Crystal, Space group, System, Functional, Remark, Result
CsH2I3, C2/c, -, ML-r²SCAN+rVV10, -, mean electron effective mass 0.63 electron masses
Ni3Cr on amorphous Al2O3, -, -, ML-r²SCAN, a learned potential made the glass; this method failed a lab check, effective work function 4.42 eV
NbMoF8, Cmmm, -, ML-r²SCAN+U, -, hole mass 8.7 m_e
Ba9Sr6Ni3Sn2O20, C2/c, "In substituting for Ni (InNi), at the chemical potential limit most favorable to the defect", ML-r²SCAN with HSE06 band edges, further charges may be stable, formation energy with Fermi level in mid gap 1.12 eV